# Predictions of a model fitted to DFT for materials that may not exist

| Compound | Space group | Theory | Remark | Predicted band gap [eV] |
|---|---|---|---|---|
| CaZrN2 | R-3m | ML-HSE | - | 1.38 |
| CdCON₂H₄Cl₂ | P-1 | ML-GW (G₀W₀@r2SCAN) | - | 6.66 |
| AcSn₂TaV₈O₂₈ | P-1 | ML-HSE | - | 4.17 |
| bismuth tin oxide | P4₁2₁2 | ML-HSE | - | 3.75 |
| RbSm3F10 | Fm-3m | ML-HSE | 4f levels left out | 9.09 |
| Th₄Cr₃Ni₃S₁₅ | P3m1 | ML-HSE | - | 0.46 |
| Mg₂GaIrO₆ | C2/m | ML-HSE | - | 1.29 |
| NaGe₄O₃N₂H₄F | C2/c | ML-HSE | - | 4.38 |
| CsRbV2Br8 | R-3 | ML-HSE | - | 2.94 |
| Hg(AsBr6)Br | C2 | ML-HSE | - | 2.05 |
| Sr2MgS3 | Pnma | ML-DD-RSH-CAM with spin-orbit coupling | - | 4.45 |
| SrSnTiO₅ | C2/c | ML-HSE | - | 4.53 |
| NaSiB6 | Cmce | ML-HSE | - | 2.67 |
| RbScRhO6 | P312 | ML-HSE | - | 1.13 |
| Na2CaMn2Ta2SiO12 | I41/acd | ML-HSE | - | 2.64 |
| AgBi₅Se₈ | F-43m | ML-HSE | - | 1.44 |
| Mn6TiF12 | R-3 | ML-HSE | - | 2.37 |
| NaAlSnO4 | Pnma | ML-HSE | - | 4.39 |
| Gd₁₆FeW₇O₄₈ | P1 | ML-HSE | - | 2.40 |
| K₂In₄PdF₁₂ | Pbcn | ML-HSE | - | 3.11 |
| K₂(OH)Br | P-1 | ML-HSE | - | 5.20 |
| Ag₃Au₃Nb₂Se₈ | R3m | ML-HSE | - | 1.97 |
| Bi₄GeSe₃ | Cmmm | ML-HSE | - | 0.00 |
| CuAu₂TaS₄ | P-42m | ML-HSE | - | 1.95 |